Estimates for ideal, clean interfaces

When C2/m TaTe2(20-1) on P3221 SiO2(10-10) is calculated with ML-predicted r2SCAN+rVV10 (remark: this method failed a lab check: work of separation), the work of separation is 0.47 J/m². When tetragonal BaNb₇O₉ (001) deposited on orthorhombic FeAl₆ (100) is calculated with ML-predicted r2SCAN+rVV10, the work of separation is 1.73 J/m². When Fm-3m Pt(100) on Pm-3m HfIr3(111) is calculated with ML-predicted r2SCAN+rVV10, the work of separation is 4.97 J/m². We ran ML-predicted r2SCAN+rVV10 on an Al (001) coating on Ni₂Si (101) (Co2Si structure) (remark: this method has passed no lab check, and failed one on pairs that react) and found that its work of separation is 3.19 J/m². We ran ML-predicted r2SCAN+rVV10 on Fm-3m SnF3(100) on Pm-3m SrTiO3(100) and found that its work of separation is 1.06 J/m². We ran ML-predicted r2SCAN+rVV10 on tetragonal CrO₂ (110) deposited on tetragonal CuAlSe₂ (101) (remark: this method failed a lab check: work of separation) and found that its work of separation is 1.52 J/m². We ran ML-predicted r2SCAN+rVV10 on TiSi₂ (010) [Fddd] deposited on tetragonal Hf₃Si₂ (100) and found that its work of separation is 3.68 J/m². When cubic DyH₂ (111) deposited on trigonal SiTe₂ (0001) is calculated with ML-predicted r2SCAN+rVV10, the work of separation is 1.68 J/m². We ran ML-predicted r2SCAN+rVV10 on Pm-3m LaPb3(100) on P6/mmm SrAg5(0001) and found that its work of separation is 1.49 J/m². We ran ML-predicted r2SCAN+rVV10 on orthorhombic Ni₂Si (100) deposited on monoclinic LuNbO₄ (010) (remark: this method failed a lab check: work of separation) and found that its work of separation is 1.24 J/m². When TiSi₂ (001) [Cmcm] deposited on orthorhombic Na₃AgO₂ (011) is calculated with ML-predicted r2SCAN+rVV10 (remark: this method failed a lab check: work of separation), the work of separation is 1.38 J/m². We ran ML-predicted r2SCAN+rVV10 on orthorhombic RuB₂ (100) deposited on hexagonal Ti₃AlC₂ (0001) and found that its work of separation is 4.87 J/m². We ran ML-predicted r2SCAN+rVV10 on TaN (10-10) [P-6m2] deposited on cubic PbF₂ (111) (remark: this method failed a lab check: work of separation) and found that its work of separation is 0.78 J/m². We ran ML-predicted r2SCAN+rVV10 on a Co (0001) coating on PdSi (111) (MnP structure) (remark: this method has passed no lab check, and failed one on pairs that react) and found that its work of separation is 3.41 J/m². We ran ML-predicted r2SCAN+rVV10 on Cmcm TiSi2(001) on Pm-3m BaMoO3(110) and found that its work of separation is 1.6 J/m². We ran ML-predicted r2SCAN+rVV10 on Pnma PtSi(011) on Ccce AuSn4(001) and found that its work of separation is 1.77 J/m².